Rough figures, taken from calculations and perturbed at random

crystal  symmetry  case  method  remark  result
bixbyite In2O3  Ia-3  one Si atom in place of a host In atom immediately neighbouring an interstitial F atom  approximate HSE06  Si_In–F_i(0) is lower with its parts further apart; Si_In–F_i can rearrange into a lower defect; F_i can rearrange into a lower defect  binding energy at E_F = the conduction band's bottom 0.68 eV
zinc-blende SiGe  F-43m  first-neighbour pair formed by the H interstitial and the As-on-Si substitution, an ordered alloy  approximate HSE06  As_Si–H_i can rearrange into a lower defect  charge-conserving binding energy for As_Si(+1) + H_i(+1) → As_Si–H_i(+2) 0.1 eV